Surrogate-model predictions

At the ML-estimated r2SCAN+rVV10 level, Pt(001) on VSi2(11−21) (C40 structure) (remark: this method has passed no lab check, and failed one on pairs that react) shows an interface separation energy of 4.82 J m-2.

At the ML-estimated r2SCAN+rVV10 level, WS2 (0001) covered by Sc2O2S (0001) shows a work of separation per unit area of 0.29 J m-2.

According to ML-estimated r2SCAN+rVV10, Sr2ZnN2 (001) covered by AlNbO4 (20-1) has a work of separation per unit area of 2.4 J m-2.

According to ML-estimated r2SCAN+rVV10, GdVO4 (100) covered by RbNdSe2 (0001) has a work of separation per unit area of 0.42 J m-2.

At the ML-estimated r2SCAN+rVV10 level, P63/mmc Os(0001) on Cmcm SrSn(001) shows a work of separation per unit area of 2.33 J m-2.

At the ML-estimated r2SCAN+rVV10 level, I4/mmm SrGa4(112) on Ima2 Ba2In2O5(100) (remark: this method failed a lab check: work of separation) shows a work of separation per unit area of 2.42 J m-2.

At the ML-estimated r2SCAN+rVV10 level, Ti3Al (0001) covered by NiAs (10-10) shows a work of separation per unit area of 3.25 J m-2.

According to ML-estimated r2SCAN+rVV10, Fm-3m La(100) on P3121 GeO2(01-11) (remark: this method failed a lab check: work of separation) has a work of separation per unit area of 3.88 J m-2.

According to ML-estimated r2SCAN+rVV10, Nb3Te (110) covered by CoSi (100) has a work of separation per unit area of 4.64 J m-2.

According to ML-estimated r2SCAN+rVV10, Sc4C3 (110) covered by TiNiSn (110) has a work of separation per unit area of 2.7 J m-2.

At the ML-estimated r2SCAN+rVV10 level, CoF2 (100) covered by cubic GaN (100) shows a work of separation per unit area of 2.06 J m-2.

According to ML-estimated r2SCAN+rVV10, Cmcm CsCuO(100) on F-43m LiZnN(110) has a work of separation per unit area of 0.84 J m-2.

At the ML-estimated r2SCAN+rVV10 level, ZnO (10-10) covered by LuPd (110) (remark: this method failed a lab check: work of separation) shows a work of separation per unit area of 2.21 J m-2.

At the ML-estimated r2SCAN+rVV10 level, ZnV2O6 (10-1) covered by InN (0001)B shows a work of separation per unit area of 0.9 J m-2.

At the ML-estimated r2SCAN+rVV10 level, Ti (10-11) covered by Zr3AlN (021) shows a work of separation per unit area of 4.04 J m-2.

According to ML-estimated r2SCAN+rVV10, Cu2MgSiS4 (110) covered by LaPd3 (111) (remark: this method failed a lab check: work of separation) has a work of separation per unit area of 1.26 J m-2.